Rough figures, taken from calculations and perturbed at random

crystal & system & method & remark & reaction energy gain for C_O(-1) + C_O(-1) → C_O–C_O(-2) [eV] \\
\hline
monoclinic HfO2 & complex of C in place of one O atom and a C atom occupying an O site & approximate HSE06 & a level of C_O–C_O may be missing & 3.18 \\